Surrogate-model predictions

We ran ML-r2SCAN+rVV10 on Rh (111)/SrGd2O4 (100) (remark: this method failed a lab check: work of separation) and found that its work of separation is 0.98 J/m².
We ran ML-r2SCAN+rVV10 on Fm-3m Ca(100) on Pm-3m MgPd(111) and found that its work of separation is 2.47 J/m².